Wherever a method is named below, the value is a machine-learned estimate of what it would give, not a calculation or measurement. Some random noise has been added.

Note that the surrogate r2SCAN meta-GGA relaxed work of adhesion for Ru(0001) bonded to Zr-terminated orthorhombic perovskite-type CaZrO3(010) with 7.3e14 chlorine atoms per square centimetre in between (remark: not checked against measurements) is about 0.4 J/m².
The surrogate r2SCAN meta-GGA number for the relaxed interfacial work of separation of the La(111)/anti-rutile-type Ti2N(101) junction incorporating boron at 0.44 monolayer coverage (remark: not checked against measurements) is 2.4 J/m².
With the surrogate r2SCAN+rVV10 functional, the relaxed separation work for the Al3Sc(111)-on-Zr-terminated aluminium diboride-type ZrB2(0001) interface carrying 8.9 chlorine atoms per square nanometre (remark: this method has passed no lab check, and failed one on pairs that react) works out to 0.4 J/m².
With surrogate r2SCAN meta-GGA, the relaxed film-substrate work of separation for Mn5Si3-type Ti5Si3(10-10) covered first with 5.3 chlorine atoms per square nanometre and then with W(110) (remark: not checked against measurements) is 0.6 J/m².
The relaxed film-substrate work of separation obtained with surrogate r2SCAN+rVV10 for rock salt-type TaC(110) coated with La(111), with fluorine impurities at 4.8e14 cm⁻² at the boundary (remark: this method has passed no lab check, and failed one on pairs that react) is about 3.5 J/m².
The surrogate r2SCAN meta-GGA prediction for the interfacial work of separation (both surfaces relaxed, impurity retained by the one that binds it more strongly) of the TiAl(101)/HfO2(-111) (baddeleyite type) interface after the addition of 9.9e14 chlorine atoms per square centimetre (remark: not checked against measurements) is 0.06 J/m².
Turning to Pd(111) in contact with Ti-terminated aluminium diboride-type TiB2(0001) across an interface containing nitrogen at a coverage of 0.33 ML (remark: not checked against measurements), the surrogate r2SCAN meta-GGA separation energy per unit area (after relaxation, impurity kept on the side that minimizes the energy) amounts to 2.8 J/m².
Density functional theory with surrogate r2SCAN meta-GGA puts the interfacial work of separation (both surfaces relaxed, impurity retained by the one that binds it more strongly) for the Ga(010)/rutile-type MgF2(100) interface with 7.1 atoms of chlorine per square nanometre (remark: not checked against measurements) at 0.10 J/m².
